These calculated values have been blurred a little, so none is exact.

[approximate HSE06 with spin–orbit coupling] The ΔEc (InAs₀.₉₃₇₅Sb₀.₀₆₂₅ relative to GaAs₀.₁₈₇₅Sb₀.₈₁₂₅) for GaAs0.1875Sb0.8125/InAs0.9375Sb0.0625 on InAs(001) is about -0.72 eV.
This section concerns β-Al1.5In0.25Ga0.25O3/β-Al0.5In0.5GaO3 on β-Ga2O3(010), whose ΔEc (β-Al₀.₅In₀.₅GaO₃ relative to β-Al₁.₅In₀.₂₅Ga₀.₂₅O₃) in approximate dielectric-dependent hybrid with spin–orbit coupling is -1.08 eV.
This section concerns β-Al0.5In0.25Ga1.25O3/β-Al0.75Ga1.25O3 on β-Al0.5In0.25Ga1.25O3(001), whose ΔEc (β-Al₀.₇₅Ga₁.₂₅O₃ relative to β-Al₀.₅In₀.₂₅Ga₁.₂₅O₃) in approximate dielectric-dependent hybrid with spin–orbit coupling is 0.46 eV.
The predicted ΔEc (Si₀.₈₄₃₇₅Ge₀.₁₅₆₂₅ relative to Ge) for a germanium/Ge₀.₁₅₆₂₅Si₀.₈₄₃₇₅ heterostructure, (001) orientation, at the in-plane lattice constant of Si₀.₂₅Ge₀.₇₅, using approximate HSE06 with spin–orbit coupling, is -0.8 eV.
The approximate HSE06 with spin–orbit coupling functional places the ΔEc (GaP relative to In₀.₀₆₂₅Al₀.₉₃₇₅P) for In0.0625Al0.9375P/GaP on GaP(001) at 0.67 eV.
The approximate HSE06 with spin–orbit coupling data give the ΔEc (In₀.₁₂₅Ga₀.₈₇₅P₀.₇₅Sb₀.₂₅ relative to In₀.₁₈₇₅Al₀.₃₁₂₅Ga₀.₅As) for In0.1875Al0.3125Ga0.5As/In0.125Ga0.875P0.75Sb0.25 on GaAs(001) as 0.35 eV.
For In0.875Ga0.125As/InAs0.8125P0.1875 on InAs(001), we find the approximate HSE06 with spin–orbit coupling ΔEc (InAs₀.₈₁₂₅P₀.₁₈₇₅ relative to In₀.₈₇₅Ga₀.₁₂₅As) to be about 0.1 eV.
For LaAl0.75In0.25O3/SrHf0.25Ti0.75O3 on LaAl0.75In0.25O3(001) (remark: this method failed a lab check: barrier for electrons), the ΔEc (SrHf₀.₂₅Ti₀.₇₅O₃ relative to LaAl₀.₇₅In₀.₂₅O₃) expected from approximate dielectric-dependent hybrid with spin–orbit coupling is -2.56 eV.
Here the ΔEc (Ba₀.₅Sr₀.₅Sn₀.₂₅Ti₀.₇₅O₃ relative to La₀.₅Bi₀.₅InO₃) for a Bi₀.₅La₀.₅InO₃/Ba₀.₅Sr₀.₅Sn₀.₂₅Ti₀.₇₅O₃ heterostructure, (001) orientation, at the in-plane lattice constant of PrScO₃ (remark: this method failed a lab check: barrier for electrons) is given by approximate dielectric-dependent hybrid with spin–orbit coupling as -1.01 eV.
We report the approximate HSE06 with spin–orbit coupling ΔEc (In₀.₆₂₅Al₀.₃₇₅As relative to In₀.₇₅Al₀.₂₅As₀.₅₆₂₅P₀.₄₃₇₅) for an In₀.₇₅Al₀.₂₅As₀.₅₆₂₅P₀.₄₃₇₅/Al₀.₃₇₅In₀.₆₂₅As heterostructure, (001) orientation, at the in-plane lattice constant of InP as -0.02 eV.
With the approximate HSE06 with spin–orbit coupling functional, the ΔEc (InAs relative to AlAs₀.₅Sb₀.₅) for an AlSb₀.₅As₀.₅/indium arsenide heterostructure, (001) orientation, at the in-plane lattice constant of AlAs₀.₅Sb₀.₅ works out to about -0.84 eV.
For reference, the approximate HSE06 with spin–orbit coupling ΔEc (GaAs₀.₈₁₂₅Sb₀.₁₈₇₅ relative to AlAs) for an aluminum arsenide/GaSb₀.₁₈₇₅As₀.₈₁₂₅ heterostructure, (001) orientation, at the in-plane lattice constant of In₀.₆₂₅Al₀.₃₇₅P is -0.22 eV.
[approximate HSE06 with spin–orbit coupling] The ΔEc (ZnSe relative to Hg₀.₂₅Zn₀.₇₅Se) for a Zn₀.₇₅Hg₀.₂₅Se/zinc selenide heterostructure, (001) orientation, at the in-plane lattice constant of ZnSe is about 0.62 eV.
Note on MgS/Zn0.6875Mg0.3125Se on GaAs(001): ΔEc (Zn₀.₆₈₇₅Mg₀.₃₁₂₅Se relative to MgS) with approximate HSE06 with spin–orbit coupling is -0.63 eV.
Our approximate HSE06 with spin–orbit coupling estimate of the ΔEc (Al₀.₈₁₂₅Ga₀.₁₈₇₅Sb relative to In₀.₀₆₂₅Al₀.₃₁₂₅Ga₀.₆₂₅Sb) for an In₀.₀₆₂₅Al₀.₃₁₂₅Ga₀.₆₂₅Sb/Ga₀.₁₈₇₅Al₀.₈₁₂₅Sb heterostructure, (001) orientation, at the in-plane lattice constant of GaSb is 0.3 eV.
The ΔEc (In₀.₄₃₇₅Ga₀.₅₆₂₅P relative to Al₀.₄₃₇₅Ga₀.₅₆₂₅As) for a Ga₀.₅₆₂₅Al₀.₄₃₇₅As/Ga₀.₅₆₂₅In₀.₄₃₇₅P heterostructure, (001) orientation, at the in-plane lattice constant of GaAs, according to approximate HSE06 with spin–orbit coupling, is -0.3 eV.
For In0.25Al0.5625Ga0.1875N/Al0.4375Ga0.5625N on GaN(0001), the approximate HSE06 with spin–orbit coupling ΔEc (Al₀.₄₃₇₅Ga₀.₅₆₂₅N relative to In₀.₂₅Al₀.₅₆₂₅Ga₀.₁₈₇₅N) is 0.6 eV.
